# Surrogate-model predictions for known or invented materials (not calculations)

compound & space group & method & estimated energy band gap [eV] \\
\hline
Co$_2$InAs & P1, #1 & ML-DFT-r2SCAN & 0.00 \\